{"compound": "amorphous Ge28Bi18Te54", "method": "ML-r2SCAN+D3", "remark": "a learned potential made the glass", "formation energy [eV/atom]": -0.05}